Estimates for ideal, clean interfaces

ML-predicted r2SCAN+rVV10 gives a Fm-3m La(100)/P63mc MgTe(10-10) stack (remark: this method failed a lab check: work of separation) an interfacial work of separation of 1.17 J/m^2.
ML-predicted r2SCAN+rVV10 gives a Pa-3 PdAs2(110)/Ia-3 Mg3P2(110) stack (remark: this method failed a lab check: work of separation) an interfacial work of separation of 1.44 J/m^2.
ML-predicted r2SCAN+rVV10 gives a film of Pb(111) on Mo2C(110) (remark: this method has passed no lab check, and failed one on pairs that react) an interfacial work of separation of 2.35 J/m^2.
ML-predicted r2SCAN+rVV10 predicts that a Pnma Cr3C(010)/I4/mmm Ca4As2O(101) stack (remark: this method failed a lab check: work of separation) has an interfacial work of separation of 2.32 J/m^2.
ML-predicted r2SCAN+rVV10 predicts that a film of Ru(0001) on Ta-terminated Ta2N(0001) (remark: this method has passed no lab check, and failed one on pairs that react) has an interfacial work of separation of 6.03 J/m^2.
ML-predicted r2SCAN+rVV10 gives a Fm-3m Pt(100)/Pm-3m ScPd3(110) stack an interfacial work of separation of 4.36 J/m^2.
ML-predicted r2SCAN+rVV10 predicts that P-62m Pt2Ge(10-10) on I4/mcm BaTe2(112) (remark: this method failed a lab check: work of separation) has an interfacial work of separation of 1.44 J/m^2.
ML-predicted r2SCAN+rVV10 predicts that a Pbcn CaNb2O6(010)/P2/c YTaO4(001) stack has an interfacial work of separation of 2.29 J/m^2.
ML-predicted r2SCAN+rVV10 predicts that a Cmc21 MoP2(010)/P63/mmc Ti2InN(0001) stack has an interfacial work of separation of 3.7 J/m^2.
ML-predicted r2SCAN+rVV10 gives a P42/mnm CrO2(110)/I4/mmm Ba2HfS4(110) stack (remark: this method failed a lab check: work of separation) an interfacial work of separation of 1.32 J/m^2.
ML-predicted r2SCAN+rVV10 predicts that a P63/mmc Mg(10-10)/I-42m Ag2BaGeS4(110) stack (remark: this method failed a lab check: work of separation) has an interfacial work of separation of 1.27 J/m^2.
ML-predicted r2SCAN+rVV10 gives P6/mmm MgB2(10-10) on Pnma Ca2Ge(100) (remark: this method failed a lab check: work of separation) an interfacial work of separation of 1.82 J/m^2.
ML-predicted r2SCAN+rVV10 predicts that a Fd-3m ZrMo2(100)/Pm-3m SrTiO3(100) stack (remark: this method failed a lab check: work of separation) has an interfacial work of separation of 2.98 J/m^2.
ML-predicted r2SCAN+rVV10 predicts that P4/mcc NbTe4(100) on I4/m Ti5Se4(110) has an interfacial work of separation of 0.81 J/m^2.
ML-predicted r2SCAN+rVV10 predicts that a Fm-3m TbTe(100)/Fm-3m Ag(100) stack has an interfacial work of separation of 1.25 J/m^2.
ML-predicted r2SCAN+rVV10 gives a Fd-3m LaRu2(110)/R3m MoS2(0001) stack (remark: this method failed a lab check: work of separation) an interfacial work of separation of 1.64 J/m^2.
ML-predicted r2SCAN+rVV10 predicts that a Fm-3m Ag(111)/Ibam SiSe2(100) stack (remark: this method failed a lab check: work of separation) has an interfacial work of separation of 0.32 J/m^2.
ML-predicted r2SCAN+rVV10 predicts that a P63/mmc Nb4AlC3(0001)/P63/mmc Zn(0001) stack has an interfacial work of separation of 3.22 J/m^2.
ML-predicted r2SCAN+rVV10 gives Fm-3m TaC(100) on Im-3m Cr(100) an interfacial work of separation of 2.52 J/m^2.
ML-predicted r2SCAN+rVV10 predicts that Cmcm VB(001) on Im-3m Nb(111) has an interfacial work of separation of 5.28 J/m^2.
ML-predicted r2SCAN+rVV10 predicts that a Fm-3m LaMg3(110)/I41md TaAs(001) stack has an interfacial work of separation of 2.99 J/m^2.
ML-predicted r2SCAN+rVV10 predicts that a Cmcm ZrSi2(021)/P42/mmc PtS(101) stack (remark: this method failed a lab check: work of separation) has an interfacial work of separation of 2.06 J/m^2.
ML-predicted r2SCAN+rVV10 gives a Pnma NiGe(011)/I4/mcm Nb5Si3(110) stack an interfacial work of separation of 3.39 J/m^2.
ML-predicted r2SCAN+rVV10 gives Ibam SiS2(010) on Amm2 BaTiO3(100) an interfacial work of separation of 0.39 J/m^2.